Output of a DFT surrogate for known or invented materials (not simulated directly):

an ML model of a learned potential predicts that non-crystalline Si0.71Al0.18La0.11O1.855 has a volumetric mass density of 2.7 g/cm³. an ML model of a learned potential predicts that non-crystalline As17Se27Te56 has a volumetric mass density of 5.2 g/cm³. an ML model of a learned potential predicts that amorphous Si19S30Te51 has a volumetric mass density of 3.9 g/cm³. an ML model of a learned potential gives amorphous Ga10Si7Se83 a volumetric mass density of 4.0 g/cm³. an ML model of a learned potential predicts that non-crystalline Ni34Sb26Se25Ta15 has a volumetric mass density of 5.5 g/cm³. an ML model of a learned potential gives non-crystalline Si0.85Sr0.09Mg0.06O1.85 a volumetric mass density of 2.4 g/cm³. an ML model of a learned potential predicts that amorphous Mg78Y22 oxynitride with 7% N has a volumetric mass density of 3.5 g/cm³. an ML model of a learned potential gives amorphous Ge96Al4 oxynitride with 31% N a volumetric mass density of 3.8 g/cm³. an ML model of a learned potential predicts that amorphous Se6Sb5Te89 has a volumetric mass density of 5.9 g/cm³. an ML model of a learned potential predicts that non-crystalline As16Ge38S7Se32Si7 has a volumetric mass density of 4.3 g/cm³. an ML model of a learned potential gives amorphous Ge22Si18Te60 a volumetric mass density of 4.7 g/cm³. an ML model of a learned potential predicts that amorphous Ga60La10Sb30 has a volumetric mass density of 5.3 g/cm³. an ML model of a learned potential predicts that non-crystalline Al0.81Sc0.11Si0.08O1.54 has a volumetric mass density of 3.0 g/cm³. an ML model of a learned potential predicts that non-crystalline Si0.71Sc0.22Ti0.07O1.89 has a volumetric mass density of 2.5 g/cm³. an ML model of a learned potential predicts that non-crystalline As25Ga31Se44 has a volumetric mass density of 4.6 g/cm³. an ML model of a learned potential predicts that non-crystalline Si0.68La0.32O1.84 has a volumetric mass density of 3.6 g/cm³.